These calculated values have been blurred a little, so none is exact.

The table lists the approximate r2SCAN lowest energy found relative to the nearest pair (charge +2, 3.93 Å apart) for the As-F pair (As_Ge–F_O) in rutile GeO2 (P42/mnm, no. 136) as about -0.39 eV.
For the lowest energy found relative to the nearest pair (charge +1, 4.52 Å apart) for In on Hf's site next to a vacancy of O in monoclinic HfO2 (P21/c), the approximate r2SCAN value is 0.5 eV.
Evaluating the lowest energy found relative to the nearest pair (charge -2, 3.73 Å apart) for the Li-P pair (Li_Ga–P_N) in hexagonal GaN (remark: Li_Ga–P_N can rearrange into a lower defect) with approximate r2SCAN gives about 0.02 eV.
The lowest energy found relative to the nearest pair (charge +2, 4.56 Å apart) obtained with approximate r2SCAN for Mg on Zn's site next to Si on Zn's site in wurtzite ZnO (P63mc) is 0.0 eV.
In the case of the C-Sc pair (C_O–Sc_Zr) in monoclinic ZrO2 (P21/c, no. 14), the lowest energy found relative to the nearest pair (charge -3, 4.4 Å apart) from approximate r2SCAN is about -0.23 eV.
For the lowest energy found relative to the nearest pair (charge -3, 4.02 Å apart) of the C-In pair (C_O–In_Hf) in monoclinic HfO2 (P21/c, no. 14), approximate r2SCAN yields about 0.10 eV.
The entry for the F-Ge pair (F_O–Ge_Y) in cubic Y2O3 (Ia-3, no. 206) records the approximate r2SCAN lowest energy found relative to the nearest pair (charge +2, 5.23 Å apart) as 0.51 eV.
This section concerns the O-S pair (O_N–S_N) in hexagonal GaN, whose lowest energy found relative to the nearest pair (charge +2, 4.5 Å apart) in approximate r2SCAN is -0.20 eV.
Turning to the As-B pair (As_Si–B_Si) in 4H-SiC, the approximate r2SCAN lowest energy found relative to the nearest pair (charge 0, 4.36 Å apart) amounts to about 0.09 eV.
Going by approximate r2SCAN, the lowest energy found relative to the nearest pair (charge 0, 4.76 Å apart) for the In-Nb pair (In_Sn–Nb_Sn) in rutile SnO2 (P42/mnm, no. 136) should be about 0.44 eV.
Method: approximate r2SCAN; property: lowest energy found relative to the nearest pair (charge -1, 4.2 Å apart); structure: the vacancy-vacancy pair (Va_O–Va_Sc) in bixbyite Sc2O3; value: 1.50 eV.
Approximate r2SCAN | the F-vacancy pair (F_O–Va_O) in cubic Y2O3 (Ia-3, no. 206) | lowest energy found relative to the nearest pair (charge +3, 3.93 Å apart) | about 0.1 eV
With the approximate r2SCAN functional, the lowest energy found relative to the nearest pair (charge 0, 4.28 Å apart) for the F-Lu pair (F_O–Lu_Hf) in monoclinic HfO2 works out to 0.01 eV.
For the K-Y pair (K_Sn–Y_Sn) in tetragonal SnO, approximate r2SCAN gives the lowest energy found relative to the nearest pair (charge 0, 4.94 Å apart) as about -0.16 eV.
The lowest energy found relative to the nearest pair (charge -1, 4.47 Å apart) obtained with approximate r2SCAN for Ge on Zr's site next to N on O's site in monoclinic ZrO2 (P21/c) is about 0.48 eV.
The approximate r2SCAN value of the lowest energy found relative to the nearest pair (charge +2, 4.34 Å apart) for N on O's site next to W on In's site in bixbyite In2O3 (Ia-3) is 0.79 eV.
The approximate r2SCAN value of the lowest energy found relative to the nearest pair (charge +1, 4.24 Å apart) for Y on Ti's site next to a vacancy of O in anatase TiO2 (I41/amd) (remark: Y_Ti–v_O(+1) is lower with its parts further apart) is 0.01 eV.
